These calculated values have been blurred a little, so none is exact

At the approximate HSE06 level, Sr at a Hf site in monoclinic HfO2 (remark: the host may rearrange around Sr_Hf(+1); the host may rearrange around Sr_Hf(0)) shows a position of the +1/0 level above the VBM of 1.07 eV.